Ba2CaO8Pd (C2/m, monoclinic) by ML-r2SCAN+U → shear modulus 31.5 GPa
C10H12IN3 (P-1, triclinic) by ML-HSE → estimated band gap 3.40 eV
YCoNi (Imma) by ML-r²SCAN (remark: without LO-TO splitting) → highest zone-center phonon 259 cm⁻¹
As5Ba5CuPr (P-1, triclinic) by ML-r²SCAN → hole mass 1.48 m_e
GaNbNi4(310) surface (C2/m, monoclinic) by ML-RPBE → adsorption energy of N by RPBE -0.75 eV
Ca2MoO6Rb (C2/m, monoclinic) by ML-HSE → electronic permittivity 3.57
BaSb2Th (R-3m, rhombohedral) by ML-rev-vdW-DF2 → formation energy -1.03 eV per atom
AgAuO4Sc2(20-1) surface (P2/c, monoclinic), from the bulk band edges by ML-HSE → ionization energy 5.64 eV
Al6Fe12Pt3Rh7Sr10 (P-3m1, trigonal) by ML-r²SCAN → plasma frequency 1.89 eV
film of cubic SrO(100) on tetragonal CuGaSe2(101) by ML-r2SCAN+rVV10 with HSE06 band edges → valence offset (film less substrate) -0.90 eV
MgNi2O3 (P-3m1, trigonal) by ML-r2SCAN+U → estimated band gap 3.71 eV
amorphous La71Zn29 oxide by ML-r²SCAN (remark: a learned potential made the glass) → static dielectric constant 23.6
tetragonal WSi2(001) on cubic Cs2SnCl6(111) by ML-r2SCAN+rVV10 with HSE06 band edges (remark: this method failed a lab check) → electron barrier 0.49 eV
InxGa1−xP (x = 0.1875)–InP heterointerface grown on GaAs(110) by ML-HSE06 with spin–orbit coupling (remark: this method failed a lab check) → hole barrier from the first layer into the second -0.18 eV
Mg2N3Pa (C2/m, monoclinic) by ML-r²SCAN → shear modulus 73 GPa
HfLuN2O2Sc2(11-23) surface (R3m, rhombohedral) by ML-GGA-PBEsol → surface energy 1.66 J/m²
Si0.03125Ge0.875Sn0.09375–Si1−xGex (x = 0.03125) heterointerface grown on Si0.75Ge0.25(001) by ML-HSE06 with spin–orbit coupling (remark: this method failed a lab check) → hole barrier from the first layer into the second 1.08 eV
Ag2O3(101) surface (Fdd2, orthorhombic) by an ML model of the study of adsorption in HSE06 (starting from r2SCAN's structures) → adsorption energy of OH by HSE06 0.64 eV
Al4BeS7 (C2/m, monoclinic) by ML-r²SCAN → electronic permittivity by r2SCAN 5.82
Mg(0001) on B-ended ScB2(0001) (aluminium diboride structure) by ML-r2SCAN+rVV10 (remark: this method failed a lab check) → work of separation 3.88 J/m²
Al5Ni3Rh7Sc (Pnma, orthorhombic) by ML-r²SCAN → estimated band gap 0.00 eV
Sc2SeTe2 (P6_3/mmc, hexagonal) by ML-HSE → electronic permittivity 9.2
amorphous 57.6HfO2-23SiO2-14.7TiO2-4.7Al2O3 (mol%) by ML-r2SCAN with HSE06's shift (remark: a learned potential made the glass; this method failed a lab check) → estimated Tauc gap 4.39 eV
amorphous Hf0.64Al0.28Si0.08O1.519N0.227 by ML-r2SCAN+rVV10 (remark: a learned potential made the glass) → density 7.67 g/cm³